Predictions of a model fitted to DFT for possibly hypothetical materials (not calculations).

crystal  symmetry  functional  Poisson's ratio (μ)
GdScGe  I4/mmm  ML-r2SCAN  0.218
Bi7BTe6O6  C2/c  ML-r2SCAN+rVV10  0.286